Predictions of a model fitted to DFT (not first-principles results).

cubic ZnIn₂S₄ in No. 227, indium on the zinc site; ML-hybrid DFT (HSE06) (remark: further charges may be stable); (+/0) charge transition level above the VBM: 2.31 eV